NbO<sub>9</sub>RbSi<sub>3</sub> (space group P-6c2) / ML-HSE06, on the structure from r2SCAN+rVV10 / electronic permittivity in HSE06: 2.79
Cd<sub>2</sub>NbO<sub>6</sub>Ru (space group P2<sub>1</sub>/m) / ML-HSE06 hybrid DFT / predicted band gap: 1.63 eV
Au<sub>2</sub>Ca<sub>3</sub>S<sub>19</sub>Si<sub>7</sub>Sr (space group I222), Pd<sub>Sr</sub>, defect formation energy minimized over growth conditions / ML-r2SCAN+rVV10 with HSE06 band edges (remark: further charges may be stable) / formation energy with Fermi level in mid gap: 0.92 eV
amorphous Al75Ni25 oxide / ML-r2SCAN+rVV10 (remark: a learned potential made the glass) / Young's modulus: 150 GPa